Wherever a method is named below, the value is a machine-learned estimate of what it would give, not a calculation or measurement. Some random noise has been added.

The value we adopt for the surrogate HSE06 pair binding strength (energy by which the neutral pair lies below its separate neutral constituents) of the first-neighbour pair formed by Si at a site normally held by Ga and a single Cl atom replacing As in In0.5Ga0.5As, with In and Ga in alternate (001) planes (the real alloy is mostly random) is 0.2 eV.
With surrogate HSE06, the neutral-state binding energy for the 1NN complex of the P_O substitutional defect with a single H atom replacing O in α-quartz SiO2 is about 0.6 eV.
What does surrogate HSE06 give for the stepwise interstitial binding energy of an extra Ni atom between lattice sites bound to a dopant-vacancy complex of composition Bi4V in Ge (remark: all defects neutral)? about 0.9 eV.
System: the Cu(111)/Si-ended W5Si3-type W5Si3(110) interface with 9.7 atoms of O per square nanometre (remark: this method has passed no lab check, and failed one on pairs that react); functional: surrogate r2SCAN+rVV10; relaxed work of separation (impurity left on the energetically preferred surface): 0.67 J/m2.
What does surrogate r2SCAN give for the best-site segregation energy of amorphous Zr0.7La0.3O1.85 on Si(001) with Li at an interstitial site at the interface (remark: an idealized interface; a learned potential made the glass)? -1.79 eV.
If you need the interfacial work of separation (both surfaces relaxed, impurity retained by the one that binds it more strongly) for B-ended TaB2(0001) (aluminium diboride structure) coated with Pb(111), with 9.4e14 atoms/cm² of N at the boundary (remark: this method has passed no lab check, and failed one on pairs that react), surrogate r2SCAN+rVV10 gives 0.46 J/m2.
The surrogate r2SCAN prediction for the impurity-modified work of separation of β-YF3-type YF3(010) covered first with 1.1e15 atoms/cm² of Si and then with Zn(0001) (remark: not checked against measurements) is 0.1 J/m2.
The surrogate HSE06 number for the neutral-state binding energy of bulk hexagonal BN with the Na-on-B substitution sitting right next to substitutional In on the B site is 2.39 eV.
